Estimated by a model fitted to DFT

Calculations on Ni3Sn4(100) on top of SrRuO3(010) with estimated r²SCAN+rVV10 yield a work of separation of 2.6 J/m².